Values estimated by a neural network for possibly hypothetical materials:

Task: estimate the ML-r2SCAN result for a neutral Bi vacancy in Zr5Bi3 (P63/mcm) (Bi-rich).
Answer: formation energy 2.89 eV